Surrogate-model predictions

| compound | symmetry | case | functional | result |
|---|---|---|---|---|
| alpha-quartz GeO2 | P3121 | Ti on Ge's site next to interstitial Cu | surrogate HSE | complex binding energy (Ti_Ge× + Cu_i•• -> (Ti_Ge–Cu_i)••, positive means attraction) 0.28 eV |
| MgO | Fm-3m | Be on Mg's site next to P on O's site | ML-estimated HSE | complex binding energy (neutral defects, positive means attraction) 1.35 eV |
| diamond (carbon) | - | O–C defect pair (O_C–C_i) | ML-HSE | complex binding energy (Fermi energy at the valence band edge, positive means attraction) 3.48 eV |
| GaN (gallium nitride) | - | W–Be defect pair (W_Ga–Be_i) | estimated HSE | complex binding energy (W_Ga••• + Be_i•• -> (W_Ga–Be_i)•••••, positive means attraction) -2.45 eV |
| zinc-blende GaP | F-43m | In on Ga's site next to Ti on Ga's site | ML-HSE | complex binding energy (In_Ga× + Ti_Ga× -> (In_Ga–Ti_Ga)×, positive means attraction) 0.06 eV |
| β-Ga2O3 | C2/m | Mg on Ga's site next to interstitial Ni | ML-HSE | complex binding energy (Mg_Ga′ + Ni_i•• -> (Mg_Ga–Ni_i)•, positive means attraction) 1.19 eV |
| 2H-tungsten diselenide | - | F–Ti defect pair (FSe–TiW) | ML-predicted HSE | complex binding energy (Fermi energy at the valence band edge, positive means attraction) 1.08 eV |
| AlN (aluminum nitride) | - | Ga–H defect pair (Ga_N–H_i) | ML-estimated HSE | complex binding energy (Fermi energy at the conduction band edge, positive means attraction) -0.53 eV |
| HfZrO4 (HZO) | Pc, monoclinic | vacancy–Cr defect pair (v_Zr–Cr_i), ordered alloy | ML-predicted HSE | complex binding energy (v_Zr′′′′ + Cr_i••• -> (v_Zr–Cr_i)′, positive means attraction) 4.89 eV |
| InGaZnO4 (IGZO) | P2/m, monoclinic | vacancy–O defect pair (v_Zn–O_i), ordered alloy | ML-estimated HSE | complex binding energy (v_Zn′′ + O_i× -> (v_Zn–O_i)′′, positive means attraction) 0.72 eV |
| ZrSiO4 (zirconium silicate) | I4_1/amd, tetragonal | N–N defect pair (NO–NO) | ML-estimated HSE | complex binding energy (N_O• + N_O• -> (N_O–N_O)••, positive means attraction) 3.18 eV |
| zinc-blende AlAs | F-43m | interstitial Cu next to interstitial K | estimated HSE | complex binding energy (Cu_i• + K_i• -> (Cu_i–K_i)••, positive means attraction) -0.17 eV |